{"formula": "Nb9Co7P6", "sg": "P-1", "case": "(001) face", "xc": "ML-r2SCAN", "adsorption energy of H by r2SCAN [eV]": -1.05}
{"formula": "VIr on GaN(0001)", "xc": "ML-r²SCAN with HSE06 band edges", "remark": "this method failed a lab check", "electron barrier [eV]": 1.20}
{"formula": "In0.75Ga0.25As0.6875P0.3125/Cd0.625Mg0.375S0.6875Se0.25Te0.0625 heterostructure on a (001) InP substrate", "xc": "ML-HSE06+SOC", "remark": "this method failed a lab check", "electron barrier from the first layer into the second [eV]": 0.38}
{"formula": "La14.5Si12Ta7.9O65.6 glass", "xc": "ML-HSE06", "remark": "a learned potential made the glass", "predicted gap with tail states [eV]": 5.36}